Neural-network predictions for possibly hypothetical materials

| Compound | Space group | System | Functional | Remark | Result |
|---|---|---|---|---|---|
| Hg6SnAl | Cm | - | ML-r2SCAN | - | shear modulus 5.5 GPa |
| Ca3Pb4Se7 | R-3m | Tl on Pb's site | ML-HSE06 | further charges may be stable | acceptor ionization energy (−1/0) 0.01 eV |
| cubic Al₃GaSb₄ | P4̄3m | point defect C_Sb | ML-r2SCAN+rVV10 with HSE06 band edges | further charges may be stable | acceptor ionization energy (−1/0) 0.05 eV |
| a-Bi₃₀.₈Te₇.₇O₆₁.₅ | - | - | ML-r2SCAN+rVV10 | a learned potential made the glass | gravimetric density 7.86 g/cm3 |
| cubic magnesium selenide | Fm3̄m | point defect La_Mg | ML-r2SCAN with HSE06 band edges | further charges may be stable | (0/+1) CTL above the VBM 2.64 eV |
| tetragonal strontium chloride fluoride | P4/nmm | point defect Li_Sr | ML-DD-RSH-CAM | further charges may be stable | acceptor ionization energy (−1/0) 2.60 eV |
| CrBi6W4O27 | P-1 | at 300 K | ML-r2SCAN | - | lattice thermal conductivity without isotope scattering 1.80 W m-1 K-1 |
| tetragonal Ag₂SrO₄ | I4₁/a | at 300 K | ML-r2SCAN | - | lattice thermal conductivity without isotope scattering 14.0 W m-1 K-1 |
| Ce9Mn2CuSi2Bi4 | Pmm2 | - | ML-PBEsol | - | bulk elastic modulus 61 GPa |
| Ge4TeSeBr4 | P2/m | - | ML-r2SCAN | - | static dielectric constant κ 41.6 |
| trigonal Al₃₀Zn₂CaC₆N₂₄ | P3̄ | - | ML-r2SCAN | - | bulk elastic modulus 188 GPa |
| monoclinic C₁₆H₁₈O₈Zn | C2 | - | ML-r2SCAN+rVV10 | - | conduction-band effective mass 6.6 m₀ |
| Cu4FeGe2S7 | C2 | - | ML-r2SCAN and PBEsol+U | - | static dielectric constant κ 13.0 |
| monoclinic BeCu₄ | P2₁/m | - | ML-r2SCAN | - | intrinsic resistivity at 300 K 3.88 micro-ohm cm |
| Cs2CaV2O7 | P21/c | - | ML-r2SCAN | - | formation enthalpy -2.76 eV/atom |
| Si0.1875Ge0.8125/In0.5Al0.25Ga0.25As0.25P0.75 on Si(001) | - | - | ML-HSE06 with spin–orbit coupling | this method failed a lab check | valence band step from In₀.₅Al₀.₂₅Ga₀.₂₅As₀.₂₅P₀.₇₅ to Si₀.₁₈₇₅Ge₀.₈₁₂₅ 0.78 eV |
| TaVO₅(100) with a MgGeAs₂(101) overlayer | - | - | ML-r2SCAN+rVV10 with HSE06 band edges | - | valence band step from TaVO₅ to MgGeAs₂ 3.10 eV |
| a-Ta₁₃.₈Si₁₁.₉Al₆.₄O₆₇.₉ | - | - | an ML model of a learned potential | - | specific mass 4.38 g/cm3 |
| a-SrSiSe (atomic ratio Sr:Si:Se = 9:37:54) | - | - | ML-r2SCAN+rVV10 | a learned potential made the glass | Young's modulus 23.6 GPa |
| tetragonal W₂Ca₃ | I4/mmm | - | ML-r2SCAN | - | formation enthalpy 0.21 eV/atom |
| Al₀.₈₁₂₅In₀.₁₈₇₅Sb/AlAs heterojunction (substrate: InP(110)) | - | - | ML-HSE06 with spin–orbit coupling | this method failed a lab check | conduction band step from In₀.₁₈₇₅Al₀.₈₁₂₅Sb to AlAs 0.06 eV |
| triclinic Ca₃Na₅Sb₂O₁₀ | P1 | - | ML-r2SCAN+U | - | formation enthalpy -2.25 eV/atom |
| amorphous Si78Y22 oxynitride with 37% N | - | - | ML-r2SCAN | a learned potential made the glass | energy of formation -2.34 eV/atom |
| trigonal ZrYSbO₆ | P3̄1c | - | ML-GW (G0W0 from r2SCAN) | - | estimated band-gap energy 6.06 eV |